At the ML-DFT-r2SCAN level, Bi2CuO4 (I4cm) (remark: without LO-TO splitting) shows a top optical phonon of 616 cm⁻¹.

According to ML-DFT-r2SCAN, Pd$_2$Al (Cmcm) (remark: without LO-TO splitting) has a top optical phonon of 315 cm⁻¹.

According to ML-r2SCAN+U, BaBeFe$_4$O$_8$ (I-42m) (remark: without LO-TO splitting) has a top optical phonon of 831 cm⁻¹.

At the ML-DFT-r2SCAN level, AcI3O9 (C2221) (remark: without LO-TO splitting) shows a top optical phonon of 838 cm⁻¹.

At the ML-r2SCAN+rVV10 level, BeGa$_7$Te$_7$Se (P2$_1$/c) (remark: without LO-TO splitting) shows a top optical phonon of 515 cm⁻¹.

According to ML-r2SCAN+U, MnCdNiPdO$_6$ (Pm) (remark: without LO-TO splitting) has a top optical phonon of 672 cm⁻¹.

According to ML-DFT-r2SCAN, Zn3VO4·6H2O (R3) (remark: without LO-TO splitting) has a top optical phonon of 3693 cm⁻¹.

At the ML-DFT-r2SCAN level, ScZnGa$_4$ (Immm) (remark: without LO-TO splitting) shows a top optical phonon of 248 cm⁻¹.